{"formula": "palladium(111) on a beryllium oxide (11−20) (wurtzite structure) substrate", "xc": "ML-r²SCAN+rVV10", "remark": "this method failed a lab check", "work of separation [J/m²]": 0.9}
{"formula": "CuPd(110) on a ruthenium monosilicide (110) (caesium chloride structure) substrate", "xc": "ML-r²SCAN+rVV10", "remark": "this method failed a lab check", "work of separation [J/m²]": 3.7}
{"formula": "AgMg(110) on RuO2(110) (rutile structure)", "xc": "ML-r²SCAN+rVV10", "remark": "this method failed a lab check", "work of separation [J/m²]": 2.6}
{"formula": "Os(0001) on Y2Si2O7(111) (thortveitite structure)", "xc": "ML-r²SCAN+rVV10", "remark": "this method failed a lab check", "work of separation [J/m²]": 1.2}
{"formula": "molybdenum(110) on an Al2SiO5(001) (andalusite structure) substrate", "xc": "ML-r²SCAN+rVV10", "remark": "this method failed a lab check", "work of separation [J/m²]": 1.3}
{"formula": "K(110) on ZrSiO4(101) (zircon structure)", "xc": "ML-r²SCAN+rVV10", "remark": "this method failed a lab check", "work of separation [J/m²]": 0.9}
{"formula": "Pt3Sn(111) on C-ended MoC(0001) (tungsten carbide structure)", "xc": "ML-r²SCAN+rVV10", "remark": "this method failed a lab check", "work of separation [J/m²]": 3.8}
{"formula": "sodium(110) on a silicon carbide (110) (zinc blende structure) substrate", "xc": "ML-r²SCAN+rVV10", "remark": "this method failed a lab check", "work of separation [J/m²]": 1.3}
{"formula": "silver(111) on a boron nitride (110) (zinc blende structure) substrate", "xc": "ML-r²SCAN+rVV10", "remark": "this method failed a lab check", "work of separation [J/m²]": 0.6}
{"formula": "iron(110) on a hafnium oxide (110) (polar orthorhombic hafnia structure) substrate", "xc": "ML-r²SCAN+rVV10", "remark": "this method failed a lab check", "work of separation [J/m²]": 2.0}
{"formula": "osmium(0001) on a N-terminated ditantalum nitride (11−21) (ε-Fe2N structure) substrate", "xc": "ML-r²SCAN+rVV10", "remark": "this method failed a lab check", "work of separation [J/m²]": 3.5}
{"formula": "ruthenium aluminide (110) on a niobium pentoxide (100) (B-type pentoxide structure) substrate", "xc": "ML-r²SCAN+rVV10", "remark": "this method failed a lab check", "work of separation [J/m²]": 1.5}
{"formula": "Pb(111) on Al-ended Ti3AlC2(0001) (312 MAX structure)", "xc": "ML-r²SCAN+rVV10", "remark": "this method failed a lab check", "work of separation [J/m²]": 1.3}
{"formula": "indium(101) on a lithium carbonate (001) (zabuyelite structure) substrate", "xc": "ML-r²SCAN+rVV10", "remark": "this method failed a lab check", "work of separation [J/m²]": 0.3}
{"formula": "K(110) on BaF2(111) (fluorite structure)", "xc": "ML-r²SCAN+rVV10", "remark": "this method failed a lab check", "work of separation [J/m²]": 0.2}
{"formula": "Ir(111) on CaF2(110) (fluorite structure)", "xc": "ML-r²SCAN+rVV10", "remark": "this method failed a lab check", "work of separation [J/m²]": 0.6}
{"formula": "strontium(111) on a Ca-terminated calcium stannate (010) (orthorhombic perovskite structure) substrate", "xc": "ML-r²SCAN+rVV10", "remark": "this method failed a lab check", "work of separation [J/m²]": 1.2}
{"formula": "bismuth(0001) on a tantalum carbide (110) (rock salt structure) substrate", "xc": "ML-r²SCAN+rVV10", "remark": "this method failed a lab check", "work of separation [J/m²]": 1.6}
{"formula": "TiAl(101) on HfSi(210) (FeB structure)", "xc": "ML-r²SCAN+rVV10", "remark": "this method failed a lab check", "work of separation [J/m²]": 3.1}
{"formula": "rhenium(0001) on an yttrium orthoaluminate (100) (orthorhombic perovskite structure) substrate", "xc": "ML-r²SCAN+rVV10", "remark": "this method failed a lab check", "work of separation [J/m²]": 1.6}
{"formula": "tin(100) on a potassium chloride (110) (rock salt structure) substrate", "xc": "ML-r²SCAN+rVV10", "remark": "this method failed a lab check", "work of separation [J/m²]": 0.3}
{"formula": "Re(0001) on TaSi2(10−11) (C40 structure)", "xc": "ML-r²SCAN+rVV10", "remark": "this method failed a lab check", "work of separation [J/m²]": 4.4}
{"formula": "Cu3Au(111) on a ruthenium dioxide (110) (rutile structure) substrate", "xc": "ML-r²SCAN+rVV10", "remark": "this method failed a lab check", "work of separation [J/m²]": 1.8}
{"formula": "tin(100) on a cadmium fluoride (111) (fluorite structure) substrate", "xc": "ML-r²SCAN+rVV10", "remark": "this method failed a lab check", "work of separation [J/m²]": 0.5}
{"formula": "sodium(110) on an aluminum fluoride (01−12) (rhombohedral trifluoride structure) substrate", "xc": "ML-r²SCAN+rVV10", "remark": "this method failed a lab check", "work of separation [J/m²]": 0.7}
{"formula": "Cu(111) on ReB2(11−20) (rhenium diboride structure)", "xc": "ML-r²SCAN+rVV10", "remark": "this method failed a lab check", "work of separation [J/m²]": 4.0}
{"formula": "CuAu(101) on a B-terminated tantalum diboride (0001) (aluminium diboride structure) substrate", "xc": "ML-r²SCAN+rVV10", "remark": "this method failed a lab check", "work of separation [J/m²]": 2.6}
{"formula": "sodium(110) on a molybdenum dioxide (−101) (tugarinovite structure) substrate", "xc": "ML-r²SCAN+rVV10", "remark": "this method failed a lab check", "work of separation [J/m²]": 1.4}
{"formula": "chromium(110) on a scandium nitride (001) (rock salt structure) substrate", "xc": "ML-r²SCAN+rVV10", "remark": "this method failed a lab check", "work of separation [J/m²]": 1.9}
{"formula": "bismuth(0001) on a ruthenium dioxide (101) (rutile structure) substrate", "xc": "ML-r²SCAN+rVV10", "remark": "this method failed a lab check", "work of separation [J/m²]": 0.8}
{"formula": "CuAu(101) on a TiSi-terminated pentatitanium trisilicide (0001) (Mn5Si3 structure) substrate", "xc": "ML-r²SCAN+rVV10", "remark": "this method failed a lab check", "work of separation [J/m²]": 2.9}
{"formula": "Ir(001) on TeO2(100) (paratellurite structure)", "xc": "ML-r²SCAN+rVV10", "remark": "this method failed a lab check", "work of separation [J/m²]": 1.4}